Rough figures, taken from calculations and perturbed at random.

The approximate r²SCAN+rVV10 with HSE06 band edges prediction for the electron barrier of Pt(001) on In2O3(110) (bixbyite structure) is 0.39 eV.
The short answer is that the approximate r²SCAN with hybrid band edges electron barrier for the a-Ta0.9Zr0.1O1.49N0.64/GaN insulator-semiconductor interface (remark: a learned potential made the glass; this method failed a lab check: barrier for electrons) is about 0.79 eV.
In the approximate r²SCAN with HSE06 band edges description of MgB2 in contact with InGaAs2(110) (remark: this method failed its lab check), the electron barrier is about -0.2 eV.
Next is PtGe2 in contact with AlGaAs2(110) (remark: this method failed a lab check: a barrier's change between two contacts on one III–V crystal; this method failed a lab check: a barrier's change between two nitrides or other such compounds on Si or Ge), where approximate r²SCAN with HSE06 band edges puts the electron barrier at about 1.12 eV.
System: P-3m1 Sb2Te(0001) on F-43m CuCl(110) (remark: this method failed a lab check: a barrier's change between two metals on one substrate); functional: approximate r²SCAN+rVV10 with HSE06 band edges; electron barrier: about 1.5 eV.
The approximate r²SCAN with hybrid band edges value of the electron barrier for the a-Sc0.9P0.1O1.6/GaN insulator-semiconductor interface (remark: a learned potential made the glass; this method failed a lab check: barrier for electrons) is about 2.6 eV.
For Ag(111) on TiO2(110) (rutile type), the electron barrier at the approximate r²SCAN+rVV10 with HSE06 band edges level of theory is about 1.0 eV.
At the approximate r²SCAN with HSE06 band edges level, the electron barrier for TiCu in contact with diamond(111) (remark: this method failed its lab check) is about 3.7 eV.
For C49-TiSi2 in contact with ZnO(0001) (remark: this method failed its lab check), the electron barrier at the approximate r²SCAN with HSE06 band edges level of theory is about -0.20 eV.
